Estimates, from a fitted model

# ML-estimated band gap [eV]; ML-estimated Debye characteristic temperature [K]; ML-estimated heat of formation [eV atom⁻¹]; ML-estimated highest zone-centre phonon frequency [cm⁻¹]
AgSn0.85Bi0.15Se2 (Fm-3m): 0.58 172 -0.32 174
FeC2O2: 2.76 373 -0.75 1946
SrSiS3: 4.02 290 -1.58 600
KCd(BrO2)3: 3.42 208 -0.58 729
Si2.61Ge0.39Bi4O12: 4.33 363 -2.14 984
Na0.1Ca1.9TeCoO6: 3.12 489 -2.27 730
Rb2LiYCl6: 7.24 216 -2.46 300
RbDyIn2Ag2S6: 2.15 216 -1.07 336